Learned estimates of DFT results for known or invented materials (not calculations).

[ML-DFT-r2SCAN] tetragonal La6N4Rh (#139): resistivity at 300 K = 64 μΩ cm